ML-r2SCAN and HSE06 predicts that SrY2NbO6 (space group P21/c) has a high-frequency relative permittivity of 4.21.

ML-r2SCAN meta-GGA predicts that GaTiO₃ (space group P3̄) has a high-frequency relative permittivity of 5.03.

ML-HSE06 hybrid DFT predicts that CuNbO(SeO₃)₂ (space group P2₁/c) has a high-frequency relative permittivity of 4.02.

ML-r2SCAN meta-GGA predicts that Na₆(NO₄)₂·H₂O (space group C2/c) has a high-frequency relative permittivity of 2.25.

ML-r2SCAN meta-GGA gives Y2TeSe2 (space group Cc) an optical dielectric constant calculated with r2SCAN of 7.29.

ML-r2SCAN meta-GGA gives Mg₃GdRhO₆ (space group R3̄c) a high-frequency relative permittivity of 4.54.

ML-HSE06 hybrid DFT predicts that Na₄Au₂BiAs (space group Amm2) has a high-frequency relative permittivity of 12.7.

ML-r2SCAN and r2SCAN+rVV10 gives SrYCuSe₃ (space group P2₁) a high-frequency relative permittivity of 6.69.

ML-HSEsol gives C₆H₄HgN₄S₂ (space group C2/c) a high-frequency relative permittivity of 3.31.

ML-r2SCAN+U and HSE06 predicts that Rb₂CrCl₄F₂ (space group Fmmm) has a high-frequency relative permittivity of 2.72.

ML-r2SCAN meta-GGA gives KY3ScGaP2S13 (space group P-1) a high-frequency relative permittivity of 4.89.

ML-HSE06 hybrid DFT gives Rb₂Tb₆Nb₄PbO₂₁ (space group P1̄) a high-frequency relative permittivity of 3.79.

ML-r2SCAN meta-GGA predicts that AgTi₃O(AsO₄)(As₂O₇)₂ (space group Cm) has a high-frequency relative permittivity of 3.83.

ML-HSE06 hybrid DFT predicts that Ca₅CrGa₇BO₂₀ (space group P1̄) has a high-frequency relative permittivity of 3.21.

ML-r2SCAN meta-GGA predicts that Na3PO4·3H2O (space group R3) has an optical dielectric constant calculated with r2SCAN of 2.22.

ML-r2SCAN meta-GGA gives Ni₄TiGeO₈ (space group F4̄3m) an optical dielectric constant calculated with r2SCAN of 4.85.

ML-r2SCAN+U predicts that WMoO6 (space group R3m) has a high-frequency relative permittivity of 5.30.

ML-HSE06 hybrid DFT gives Sr4Zn3F14 (space group P3m1) a high-frequency relative permittivity of 2.24.

ML-HSE06, on the structure from r2SCAN+rVV10 predicts that Ti(SeO₃)₂ (space group Pa3̄) has an electronic contribution to the relative permittivity at the HSE06 level of 3.93.

ML-r2SCAN meta-GGA gives Ba₂AmTiO₆ (space group P4/mmm) an optical dielectric constant calculated with r2SCAN of 5.89.

ML-HSEsol predicts that In₂SeCl₄ (space group P4/mmm) has a high-frequency relative permittivity of 3.64.

ML-HSE06 hybrid DFT predicts that MgCdSeS (space group R3m) has a high-frequency relative permittivity of 4.83.

ML-HSEsol gives LaLu7H8Se8 (space group P-6m2) a high-frequency relative permittivity of 7.10.

ML-HSE06 hybrid DFT gives YOCl (space group P1) a high-frequency relative permittivity of 3.41.